Task: estimate the ML-r2SCAN result for a Vac(N)^0 center in Hf16Zr16N7O in P-43m, #215 (nitrogen chemical potential at its upper limit).
Answer: formation energy 4.06 eV

Task: estimate the ML-r²SCAN+rVV10 result for a Vac(Al)^0 center in Ac2AlTe in R-3m, #166 (aluminum chemical potential at its upper limit).
Answer: formation energy 1.16 eV

Q: What does ML-r2SCAN give for a neutral Pd vacancy in Tc4Pd3Zn in P-6m2 (Pd-rich)?
A: The formation energy is 1.61 eV.

Task: estimate the ML-r2SCAN result for a Vac(Y)^0 center in Y8MgGaIr4 in P31m, #157 (yttrium chemical potential at its upper limit).
Answer: formation energy 2.12 eV

Q: What does ML-r2SCAN give for a Vac(Ni)^0 center in Ni5Sn7 in C2/m, #12 (nickel chemical potential at its upper limit)?
A: The formation energy is 0.71 eV.

Q: What does ML-r2SCAN give for a Vac(P)^0 center in LaCu2P2 in I4/mmm, #139 (phosphorus chemical potential at its upper limit)?
A: The formation energy is 0.98 eV.

Task: estimate the ML-r2SCAN result for a neutral In vacancy in Sc2In in P63/mmc (In-rich).
Answer: formation energy 3.08 eV

Task: estimate the ML-r2SCAN result for a Vac(Ca)^0 center in Ca5Sb2S2 in C2/m, #12 (calcium chemical potential at its upper limit).
Answer: formation energy 3.06 eV

Task: estimate the ML-r2SCAN result for a Vac(Ge)^0 center in Hf4Zr2Ge3C3 in Cm, #8 (germanium chemical potential at its upper limit).
Answer: formation energy 1.70 eV

Q: What does ML-r²SCAN+rVV10 give for a Vac(Te)^0 center in GaGeTe3 in P21/m, #11 (tellurium chemical potential at its upper limit)?
A: The formation energy is 0.79 eV.

Task: estimate the ML-r2SCAN result for a Va(Co)^0 center in V7Co in Im-3m, #229 (cobalt chemical potential at its upper limit).
Answer: formation energy 2.99 eV

Task: estimate the ML-r²SCAN+rVV10 result for a Vac(Ge)^0 center in barium orthogermanate in P21/m, #11 (germanium chemical potential at its upper limit).
Answer: formation energy 8.82 eV

Q: What does ML-r2SCAN give for a Vac(Ni)^0 center in CoNi3Si8 in Pm-3m, #221 (nickel chemical potential at its upper limit)?
A: The formation energy is 2.79 eV.

Task: estimate the ML-r2SCAN result for a Vac(Fe)^0 center in Zr4Fe4Ge7 in I4/mmm, #139 (iron chemical potential at its upper limit).
Answer: formation energy 1.00 eV

Q: What does ML-r2SCAN give for a Vac(Ni)^0 center in Cu2NiO3 in P2/c, #13 (nickel chemical potential at its upper limit)?
A: The formation energy is 2.87 eV.

Q: What does ML-r2SCAN give for a neutral Cr vacancy in SrCrThN4 in P21/m (Cr-rich)?
A: The formation energy is 6.48 eV.

Q: What does ML-r²SCAN+rVV10 give for a Vac(O)^0 center in C6O10N10I2 in P21/c, #14 (oxygen chemical potential at its upper limit)?
A: The formation energy is 1.01 eV.

Q: What does ML-r2SCAN give for a neutral O vacancy in LuAlO3 in R-3c (O-rich)?
A: The formation energy is 7.07 eV.

Q: What does ML-HSE06 give for a Vac(O)^0 center in scandium disilicate in C2/m, #12 (oxygen chemical potential at its upper limit)?
A: The formation energy is 5.63 eV.

Task: estimate the ML-r2SCAN result for a Vac(Sc)^0 center in Sc2IrSi2 in C2/m, #12 (scandium chemical potential at its upper limit).
Answer: formation energy 3.66 eV

Task: estimate the ML-r2SCAN result for a Vac(Zr)^0 center in YZrNbO6 in Pban, #50 (zirconium chemical potential at its upper limit).
Answer: formation energy 15.59 eV

Task: estimate the ML-r2SCAN result for a Vac(Eu)^0 center in perovskite-type EuRh3B (europium chemical potential at its upper limit).
Answer: formation energy 4.74 eV

Q: What does ML-r2SCAN give for a Vac(W)^0 center in W2MnC in P63/mmc, #194 (tungsten chemical potential at its upper limit)?
A: The formation energy is 2.13 eV.

Q: What does ML-r2SCAN give for a neutral La vacancy in Li3La3W2O12 in Ia-3d (La-rich)?
A: The formation energy is 13.81 eV.